Neural-network predictions (not calculations)

monoclinic Co(HF2)F4 (C2/m, #12) | ML-r2SCAN+rVV10 | mh* 7.7 m0
Ag3In/InAs (001) Schottky contact | ML-r2SCAN with HSE06 band edges (remark: this method failed a lab check) | n-SBH -0.34 eV